Machine-learning estimates, not calculations

Gd2BiO2 (101) (I4/mmm)/InSe (0001) (P63/mmc) junction by surrogate r2SCAN+rVV10 (remark: this method failed a lab check: work of separation) -> work of separation 0.64 J/m²
Ir (001)/W5Si3 (101) (W5Si3 structure) interface by surrogate r2SCAN+rVV10 (remark: this method has passed no lab check, and failed one on pairs that react) -> work of separation 5.61 J/m²
CuTe (001) (Pmmn)/TaSi2 (0001) (P6422) junction by surrogate r2SCAN+rVV10 -> work of separation 1.25 J/m²
SrGa4 (112) (I4/mmm)/RuO2 (110) (P42/mnm) junction by surrogate r2SCAN+rVV10 -> work of separation 2.46 J/m²
AlGa3N4 (010) (Cm) [wurtzite (11-20)]/CdCN2 (01-12) (R-3m) junction by surrogate r2SCAN+rVV10 -> work of separation 0.92 J/m²
CuI (10-10) (P63mc)/SiC (110) (F-43m) junction by surrogate r2SCAN+rVV10 -> work of separation 1.16 J/m²
P4/nmm Ta2Se(001) on I4/mmm Ca4As2O(001) by surrogate r2SCAN+rVV10 (remark: this method failed a lab check: work of separation) -> work of separation 0.52 J/m²
YSi2 (001) (I41/amd)/ZnSe2 (100) (Pa-3) junction by surrogate r2SCAN+rVV10 (remark: this method failed a lab check: work of separation) -> work of separation 1.76 J/m²
LaAlO3 (11-20) (R-3c)/CsBr (110) (Pm-3m) junction by surrogate r2SCAN+rVV10 -> work of separation 0.48 J/m²
ScB12 (110) (Fm-3m)/Sc4C3 (110) (I-43d) junction by surrogate r2SCAN+rVV10 (remark: this method failed a lab check: work of separation) -> work of separation 3.86 J/m²
Nb5Se4 (100) (I4/m)/ZnTe (110) (F-43m) junction by surrogate r2SCAN+rVV10 (remark: this method failed a lab check: work of separation) -> work of separation 0.22 J/m²
Cd (10-10) (P63/mmc)/VIr3 (111) (Pm-3m) junction by surrogate r2SCAN+rVV10 -> work of separation 2.84 J/m²
Ni2B (101) (I4/mcm)/W5Si3 (110) (I4/mcm) junction by surrogate r2SCAN+rVV10 -> work of separation 5.23 J/m²
Co2MnSn (110) (Fm-3m)/Zr5Al3C (10-11) (P63/mcm) junction by surrogate r2SCAN+rVV10 -> work of separation 3.31 J/m²
TaB (111) (Cmcm)/NbSb2 (10-1) (C2/m) junction by surrogate r2SCAN+rVV10 -> work of separation 1.99 J/m²
Re (10-10) (P63/mmc)/HfH2 (101) (I4/mmm) junction by surrogate r2SCAN+rVV10 -> work of separation 3.93 J/m²
Pt2Si (101) (I4/mmm)/TiAlN2 (001) (P4/mmm) [rock salt (100)] junction by surrogate r2SCAN+rVV10 -> work of separation 2.56 J/m²
Ta (110) (Im-3m)/Si (100) (Fd-3m) junction by surrogate r2SCAN+rVV10 (remark: this method failed a lab check: work of separation) -> work of separation 3.88 J/m²
I4/mcm W5Si3(110) on Pm-3m CsAu(110) by surrogate r2SCAN+rVV10 (remark: this method failed a lab check: work of separation) -> work of separation 1.44 J/m²
Ti2GaC (0001) (P63/mmc)/Rb2SnCl6 (111) (Fm-3m) junction by surrogate r2SCAN+rVV10 (remark: this method failed a lab check: work of separation) -> work of separation 2.49 J/m²
CuI (111)A (F-43m)/CdS (0001)A (P63mc) junction by surrogate r2SCAN+rVV10 -> work of separation 0.61 J/m²
LaAlO3 (100) (Pm-3m)/AlP (100) (F-43m) junction by surrogate r2SCAN+rVV10 -> work of separation 2.06 J/m²
NiSb (0001) (P63/mmc)/Cu2SnTe3 (101) (Imm2) junction by surrogate r2SCAN+rVV10 -> work of separation 2.11 J/m²
Pm-3m FeRh(110) on I-4 Ni3P(110) by surrogate r2SCAN+rVV10 -> work of separation 3.46 J/m²